Rough figures, taken from calculations and perturbed at random

{"compound": "c-Si", "system": "indium–silicon complex (In_Si–Si_i)", "method": "approximate HSE06", "Eb for In_Si (q = -1) + Si_i (q = +1) ⇌ (In_Si–Si_i) (q = 0) (energy cost of separating the pair) [eV]": 1.13}
{"compound": "HfZrO4", "space_group": "Pc", "system": "nitrogen–titanium complex (NO–TiHf), an ordered alloy", "method": "approximate HSE06", "Eb for Fermi level in the middle of the gap (energy cost of separating the pair) [eV]": 0.47}
{"compound": "monoclinic HfO2", "space_group": "P21/c", "system": "carbon–nitrogen complex (CO–NO)", "method": "approximate HSE06", "remark": "the host may rearrange around C_O–N_O(+5); a level of C_O–N_O may be missing", "(5+/3+) thermodynamic transition level above the valence band edge [eV]": 2.64}
{"compound": "wurtzite GaN", "space_group": "P63mc", "system": "calcium–calcium complex (CaGa–CaGa)", "method": "approximate HSE06", "Eb for Ca_Ga (q = -1) + Ca_Ga (q = -1) ⇌ (Ca_Ga–Ca_Ga) (q = -2) (energy cost of separating the pair) [eV]": -0.51}
{"compound": "4H-SiC", "space_group": "P63mc", "system": "Ge on Si's site next to interstitial F", "method": "approximate HSE06", "Eb for neutral defects (energy cost of separating the pair) [eV]": 0.14}
{"compound": "rhombohedral LaAlO3", "space_group": "R-3c", "system": "nitrogen–vacancy complex (NO–VO)", "method": "approximate HSE06", "remark": "N_O–v_O(+6) may not be converged; N_O–v_O(+5) may not be converged", "(6+/5+) thermodynamic transition level above the valence band edge [eV]": 0.41}
{"compound": "2H-AlN", "system": "germanium–hafnium complex (GeAl–HfAl)", "method": "approximate HSE06", "(−/2−) thermodynamic transition level above the valence band edge [eV]": 5.16}
{"compound": "α-BeO", "system": "boron–boron complex (BBe–BBe)", "method": "approximate HSE06", "remark": "the host may rearrange around B_Be–B_Be(-4); B_Be–B_Be(-4) may not be converged", "Eb for B_Be (q = -3) + B_Be (q = -1) ⇌ (B_Be–B_Be) (q = -4) (energy cost of separating the pair) [eV]": 2.7}
{"compound": "α-quartz SiO2", "space_group": "P3221", "system": "C on Si's site next to Mg on Si's site", "method": "approximate HSE06", "remark": "C_Si–Mg_Si(+2) can rearrange into a lower defect; the host may rearrange around C_Si–Mg_Si(+2); the host may rearrange around C_Si–Mg_Si(+1); C_Si–Mg_Si can rearrange into a lower defect", "(2+/+) thermodynamic transition level above the valence band edge [eV]": 0.64}
{"compound": "monoclinic Ga2O3", "system": "sulfur–sulfur complex (SO–SO)", "method": "approximate HSE06", "Eb for S_O (q = 0) + S_O (q = +2) ⇌ (S_O–S_O) (q = +2) (energy cost of separating the pair) [eV]": 1.19}
{"compound": "monoclinic ZrO2", "space_group": "P21/c", "system": "nitrogen–vacancy complex (NO–VO)", "method": "approximate HSE06", "Eb for N_O (q = +2) + V_O (q = +2) ⇌ (N_O–V_O) (q = +4) (energy cost of separating the pair) [eV]": -0.72}
{"compound": "zinc-blende GaAs", "space_group": "F-43m", "system": "O on As's site next to Zn on Ga's site", "method": "approximate HSE06", "remark": "the host may rearrange around O_As(-1)", "Eb for Fermi level at the conduction band minimum (energy cost of separating the pair) [eV]": 0.12}
{"compound": "wurtzite ZnO", "space_group": "P63mc", "system": "lithium–sodium complex (LiZn–NaZn)", "method": "approximate HSE06", "remark": "a level of Li_Zn(0) may be missing; Li_Zn probably holds its hole too weakly here; a level of Na_Zn may be missing", "Eb for neutral defects (energy cost of separating the pair) [eV]": 0.48}
{"compound": "rutile GeO2", "space_group": "P42/mnm", "system": "As on Ge's site next to N on O's site", "method": "approximate HSE06", "remark": "As_Ge–N_O(+4) has rearranged away from the named sites; As_Ge–N_O(+4) may not be converged", "Eb for As_Ge (q = +1) + N_O (q = +3) ⇌ (As_Ge–N_O) (q = +4) (energy cost of separating the pair) [eV]": 0.12}
{"compound": "β-Si3N4", "system": "silicon–hydrogen complex (Si_N–H_i)", "method": "approximate HSE06", "Eb for Fermi level at the conduction band minimum (energy cost of separating the pair) [eV]": 0.18}
{"compound": "periclase (MgO)", "system": "fluorine–hydrogen complex (F_O–H_i)", "method": "approximate HSE06", "Eb for F_O (q = +1) + H_i (q = -1) ⇌ (F_O–H_i) (q = 0) (energy cost of separating the pair) [eV]": 2.09}
{"compound": "θ-Al2O3", "space_group": "C2/m", "system": "Mg on Al's site next to N on O's site", "method": "approximate HSE06", "Eb for Mg_Al (q = -1) + N_O (q = +1) ⇌ (Mg_Al–N_O) (q = 0) (energy cost of separating the pair) [eV]": 0.3}
{"compound": "CuAu-I ordered InGaAs2", "space_group": "P-4m2", "system": "C on As's site next to Sn on In's site, an ordered alloy", "method": "approximate HSE06", "Eb for Fermi level at the valence band maximum (energy cost of separating the pair) [eV]": 0.36}
{"compound": "2H-WSe2", "space_group": "P63/mmc", "system": "phosphorus–rhenium complex (PSe–ReW)", "method": "approximate HSE06", "remark": "the donor level of Re_W is probably too deep", "Eb for P_Se (q = -1) + Re_W (q = +1) ⇌ (P_Se–Re_W) (q = 0) (energy cost of separating the pair) [eV]": 0.36}
{"compound": "zinc-blende SiGe", "space_group": "F-43m", "system": "tin–oxygen complex (Sn_Ge–O_i), an ordered alloy", "method": "approximate HSE06", "remark": "Sn_Ge–O_i(0) can rearrange into a lower defect; Sn_Ge(0) can rearrange into a lower defect", "Eb for Sn_Ge (q = 0) + O_i (q = 0) ⇌ (Sn_Ge–O_i) (q = 0) (energy cost of separating the pair) [eV]": -0.03}
{"compound": "tetragonal SnO", "space_group": "P4/nmm", "system": "sodium diffusing interstitially, q = +1", "method": "approximate HSE06", "migration energy for two-dimensional diffusion in the (0 0 1) plane [eV]": 0.58}
{"compound": "rutile (TiO2)", "system": "aluminum–niobium complex (AlTi–NbTi)", "method": "approximate HSE06", "remark": "sensitive to the host's soft mode", "(2+/+) thermodynamic transition level above the valence band edge [eV]": -0.26}
{"compound": "zircon (ZrSiO4)", "system": "phosphorus–phosphorus complex (PSi–PSi)", "method": "approximate HSE06", "remark": "some electrons of P_Si–P_Si(-4) may be the host's own; P_Si–P_Si(-4) may not be converged; some electrons of P_Si(-3) may be the host's own", "Eb for Fermi level at the host's own trapped electron's level (energy cost of separating the pair) [eV]": -0.48}
{"compound": "cubic Y2O3", "system": "nitrogen–silicon complex (NO–SiY)", "method": "approximate HSE06", "(3+/2+) thermodynamic transition level below the conduction band edge [eV]": 3.68}